# Approximate values from a learned model for possibly hypothetical materials (not simulated directly)

According to ML-TASK, Y₂AlRhO₆ (P2₁/m) has a predicted electronic band gap of 1.78 eV.